* Si0.62Al0.28La0.1O1.81 glass: ML-r2SCAN (remark: a learned potential made the glass) predicted electronic band gap taking tail states into account 4.34 eV
* amorphous Al40Mg33Si27 oxide: ML-r2SCAN (remark: a learned potential made the glass) predicted electronic band gap taking tail states into account 4.10 eV
* S0.72Sb0.18Ge0.1 glass: ML-HSE06 (remark: a learned potential made the glass) predicted Eg (without band tails) 2.43 eV
* Si0.76Mg0.24O1.76 glass: ML-r2SCAN (remark: a learned potential made the glass) predicted electronic band gap taking tail states into account 4.47 eV
* amorphous Ge40Si10Sb7Te28Se15: ML-r2SCAN+D3 (remark: a learned potential made the glass) predicted Eg (without band tails) 1.13 eV
* Te0.68Sb0.24S0.08 glass: ML-HSE06 (remark: a learned potential made the glass) predicted Eg (without band tails) 1.16 eV
* amorphous As25Si58Ga17: ML-HSE06 (remark: a learned potential made the glass) predicted Eg (without band tails) 2.02 eV
* amorphous Si68Al21Ta11 oxynitride with 27% N: ML-HSE06 (remark: a learned potential made the glass) predicted electronic band gap taking tail states into account 3.85 eV
* Sr0.58Si0.33Al0.09O1.38 glass: ML-r2SCAN (remark: a learned potential made the glass) predicted electronic band gap taking tail states into account 3.97 eV
* amorphous Ge27Sb9Se49Te15: ML-r2SCAN+D3 (remark: a learned potential made the glass) predicted Eg (without band tails) 1.41 eV
* amorphous Ge28Ga13Te59: ML-r2SCAN+D3 (remark: a learned potential made the glass) predicted Eg (without band tails) 1.00 eV
* Se0.66As0.18Ge0.16 glass: ML-HSE06 (remark: a learned potential made the glass) predicted Eg (without band tails) 2.35 eV
* aluminum silicon strontium oxynitride glass (Si/(Al+Si+Sr) = 0.3, Sr/(Al+Si+Sr) = 0.21, N/(N+O) = 0.31): ML-r2SCAN (remark: a learned potential made the glass) predicted electronic band gap taking tail states into account 3.15 eV
* As0.5Te0.38Si0.12 glass: ML-r2SCAN+D3 (remark: a learned potential made the glass) predicted Eg (without band tails) 1.19 eV
* silicon aluminum oxynitride glass (Al/(Si+Al) = 0.35, N/(N+O) = 0.17): ML-r2SCAN (remark: a learned potential made the glass) predicted electronic band gap taking tail states into account 3.91 eV
* Si0.63Al0.25Ti0.12O1.88 glass: ML-HSE06 (remark: a learned potential made the glass) predicted electronic band gap taking tail states into account 4.56 eV
* silicon aluminum lanthanum oxynitride glass (Al/(Si+Al+La) = 0.24, La/(Si+Al+La) = 0.06, N/(N+O) = 0.29): ML-r2SCAN (remark: a learned potential made the glass) predicted electronic band gap taking tail states into account 3.43 eV
* Se0.75Sb0.15Ge0.1 glass: ML-HSE06 (remark: a learned potential made the glass) predicted Eg (without band tails) 1.89 eV
* amorphous Ga10Si7Se83: ML-r2SCAN+D3 (remark: a learned potential made the glass) predicted Eg (without band tails) 1.48 eV
* amorphous Ge25As20Si55: ML-HSE06 (remark: a learned potential made the glass) predicted Eg (without band tails) 1.91 eV
* germanium magnesium oxynitride glass (Mg/(Ge+Mg) = 0.39, N/(N+O) = 0.12): ML-r2SCAN (remark: a learned potential made the glass) predicted electronic band gap taking tail states into account 2.99 eV
* Mg0.42Ge0.38Zr0.2O1.58 glass: ML-r2SCAN (remark: a learned potential made the glass) predicted electronic band gap taking tail states into account 3.80 eV
* amorphous As57La38Y5 oxynitride with 27% N: ML-r2SCAN (remark: a learned potential made the glass) predicted electronic band gap taking tail states into account 2.83 eV
* Si0.4La0.35Sc0.25O1.7 glass: ML-r2SCAN (remark: a learned potential made the glass) predicted electronic band gap taking tail states into account 4.43 eV
* La0.55Al0.26Si0.19O1.59 glass: ML-HSE06 (remark: a learned potential made the glass) predicted electronic band gap taking tail states into account 5.35 eV
* amorphous Y46Si41Al13 oxynitride with 22% N: ML-HSE06 (remark: a learned potential made the glass) predicted electronic band gap taking tail states into account 4.50 eV
* Al0.48Si0.18Ta0.18La0.16O1.77 glass: ML-HSE06 (remark: a learned potential made the glass) predicted electronic band gap taking tail states into account 5.32 eV
* amorphous Si70Y17Al13 oxynitride with 21% N: ML-r2SCAN (remark: a learned potential made the glass) predicted electronic band gap taking tail states into account 3.79 eV
* Si0.49Sc0.27Sr0.24O1.62 glass: ML-r2SCAN (remark: a learned potential made the glass) predicted electronic band gap taking tail states into account 4.40 eV
* silicon tantalum oxynitride glass (Ta/(Si+Ta) = 0.16, N/(N+O) = 0.22): ML-r2SCAN (remark: a learned potential made the glass) predicted electronic band gap taking tail states into account 2.58 eV
* silicon aluminum oxynitride glass (Al/(Si+Al) = 0.36, N/(N+O) = 0.29): ML-HSE06 (remark: a learned potential made the glass) predicted electronic band gap taking tail states into account 4.67 eV
* amorphous As32Se15Te53: ML-HSE06 (remark: a learned potential made the glass) predicted Eg (without band tails) 1.42 eV